Machine-learning estimates, not calculations

Ti(0001)/NbAs2(10-1) interface / ML-r2SCAN+rVV10 / work of separation 3.96 J/m²
Ti9Se2(010)/SiO2(001) (P41212) interface / ML-r2SCAN+rVV10 (remark: this method failed a lab check: work of separation) / work of separation 2.13 J/m²